Machine-learning estimates, not calculations

Ta₄AlC₃(0001) [P6₃/mmc] on top of NbSi₂(101̄0) [P6₂22] was studied in surrogate r2SCAN+rVV10, where its separation work equals 4.07 J m⁻².
Fm-3m MgO(100) on Pa-3 RuSe2(100) was studied in surrogate r2SCAN+rVV10, where its separation work equals 0.5 J m⁻².
ScAl₃(110) [Pm3̄m] on top of NiS(022̄1) [R3m] was studied in surrogate r2SCAN+rVV10, where its separation work equals 2.73 J m⁻².
Within surrogate r2SCAN+rVV10, VIr₃(110) [Pm3̄m] on top of Ti₂AlC(0001) [P6₃/mmc] is found to have a separation work of 6.03 J m⁻².
Within surrogate r2SCAN+rVV10, PtTe(0001) [R3̄m] on top of SnS(100) [Pnma] (remark: this method failed a lab check: work of separation) is found to have a separation work of 0.42 J m⁻².
ZnGa₂Se₄(100) [I4̄] on top of CdP₂(110) [Pna2₁] was studied in surrogate r2SCAN+rVV10, where its separation work equals 0.27 J m⁻².
Within surrogate r2SCAN+rVV10, TaB₂(101̄1) [P6/mmm] on top of InAs(111)A [F4̄3m] (remark: this method failed a lab check: work of separation) is found to have a separation work of 1.21 J m⁻².
Within surrogate r2SCAN+rVV10, HgI₂(001) [P4₂/nmc] on top of YNiBi(110) [F4̄3m] is found to have a separation work of 1.38 J m⁻².
PbCl₂(100) [Pnma] on top of BaTiO₃(100) [P4mm] was studied in surrogate r2SCAN+rVV10, where its separation work equals 0.44 J m⁻².
Within surrogate r2SCAN+rVV10, ZrH₂(101) [I4/mmm] on top of Nb₅Si₃(101) [I4/mcm] is found to have a separation work of 2.62 J m⁻².
Within surrogate r2SCAN+rVV10, VIr₃(110) [Pm3̄m] on top of BiAlO₃(112̄0) [R3c] (remark: this method failed a lab check: work of separation) is found to have a separation work of 3.31 J m⁻².
Within surrogate r2SCAN+rVV10, Fm-3m Ag(111) on Pm-3m RbHgF3(110) (remark: this method failed a lab check: work of separation) is found to have a separation work of 1.14 J m⁻².
Within surrogate r2SCAN+rVV10, a Zr(0001) coating on PtCoO₂(011̄2) (remark: this method has passed no lab check, and failed one on pairs that react) is found to have an ideal work of separation (W_sep) of 4.43 J m⁻².
Ti₂AlN(0001) [P6₃/mmc] on top of TiS₂(0001) [P3̄m1] was studied in surrogate r2SCAN+rVV10 (remark: this method failed a lab check: work of separation), where its separation work equals 3.44 J m⁻².
TiSe(101̄0) [P6₃/mmc] on top of BaTe(100) [Fm3̄m] was studied in surrogate r2SCAN+rVV10 (remark: this method failed a lab check: work of separation), where its separation work equals 0.52 J m⁻².
Pt(100) [Fm3̄m] on top of AlP(110) [F4̄3m] was studied in surrogate r2SCAN+rVV10 (remark: this method failed a lab check: work of separation), where its separation work equals 4 J m⁻².